Surrogate-model predictions for possibly hypothetical materials (not simulated directly).

When Ca2LaAl8In3Ir3 in Pm is calculated with ML-r2SCAN, the ω_p is 3.4 eV.
We ran ML-r2SCAN+rVV10 on triclinic Ag10Sn3Hg5Ge2S20 in No. 2 and found that its isotopically pure average lattice thermal conductivity at 300 K (r2SCAN, BTE) is 0.27 W m⁻¹ K⁻¹.
When orthorhombic CsLi2Bi in No. 59 is calculated with ML-r2SCAN+rVV10 (remark: without LO-TO splitting), the top zone-centre optical mode is 411 cm⁻¹.
When the Tl(0001)/SrF2(110) interface is calculated with ML-r2SCAN+rVV10 (remark: this method failed a lab check), the ideal work of separation is 0.3 J/m2.
When tetragonal BaCa2HfS5 in No. 140 is calculated with ML-r2SCAN and r2SCAN+rVV10, the electronic dielectric constant is 5.8.
When the (001) surface of RhSiAsP in P21 is calculated with ML-r2SCAN, the surface formation energy is 1.1 J/m2.
We ran ML-r2SCAN on Ta in dilute solid solution in bcc Mo and found that its heat of solution ΔH_sol from the pure element is -0.7 eV.
When NbRh3 deposited on ZnO(000-1) is calculated with ML-r2SCAN, the specific interface energy γ_i is 1.2 J/m2.